Estimated by a model fitted to DFT

Task: estimate the ML-DFT-HSE06 result for Fe on Al's site next to a vacancy of Al in alpha-Al2O3 (space group R-3c).
Answer: pair binding energy (positive if bound) for Fe_Al′ + V_Al′′′ -> (Fe_Al–V_Al)′′′′ -0.97 eV

Task: estimate the ML-DFT-HSE06 result for Al at the Hf position next to an O self-interstitial in hafnia (space group Pca2_1) (remark: shallow levels aren't counted).
Answer: (1+/0) donor level below the conduction band 4.73 eV

Task: estimate the ML-predicted DFT-r2SCAN result for vanadium migration by the vacancy mechanism in SiC (space group F-43m) (3C, on C's site, paired with a vacancy of C, charge 0).
Answer: migration barrier 5.04 eV

Task: estimate the estimated DFT-r2SCAN result for interstitial Ge diffusion in aluminum nitride (space group P6_3mc) (wurtzite, charge state +2).
Answer: migration barrier 1.06 eV

Task: estimate the ML-predicted DFT-HSE06 result for C at the O position next to an O self-interstitial in monoclinic gallium(III) oxide (remark: shallow levels aren't counted).
Answer: (0/2-) transition level below the conduction band 0.39 eV

Q: What does ML-DFT-r2SCAN give for interstitial Na diffusion in zirconium dioxide (space group P2_1/c) (monoclinic, charge state +1)?
A: The migration barrier is 2.34 eV.

Task: estimate the ML-predicted DFT-HSE06 result for C at the Se position next to Cl at the Se position in zincblende zinc selenide.
Answer: pair binding energy (positive if bound) for neutral defects 2.36 eV

Q: What does ML-estimated DFT-HSE06 give for Cd at the Si position next to the O vacancy in α-quartz silica (space group P3_221) (remark: shallow levels aren't counted)?
A: The (1-/2-) double acceptor level above the valence band is 5.13 eV.

Task: estimate the ML-DFT-HSE06 result for Cu at the Zn position next to Na in an interstitial position in wurtzite zinc oxide (space group P6_3mc).
Answer: pair binding energy (positive if bound) for Cu_Zn^{×} + Na_i^{•} + e⁻ -> (Cu_Zn–Na_i)^{×} 0.85 eV

Task: estimate the ML-estimated DFT-HSE06 result for Be at the In position next to Cr in an interstitial position in bixbyite indium(III) oxide (space group Ia-3).
Answer: pair binding energy (positive if bound) for Be_In′ + Cr_i^{•••} -> (Be_In–Cr_i)^{••} 2.48 eV

Task: estimate the estimated DFT-HSE06 result for Au at the Ge position next to Ni in an interstitial position in zincblende Si0.5Ge0.5 (space group F-43m) (an ordered alloy) (remark: shallow levels aren't counted).
Answer: (0/1-) acceptor level above the valence band 0.39 eV

Task: estimate the ML-DFT-HSE06 result for substitutional Zn next to Fe in an interstitial position in silicon-I.
Answer: pair binding energy (positive if bound) for Zn_Si′ + Fe_i^{•} -> (Zn_Si–Fe_i)^{×} 1.3 eV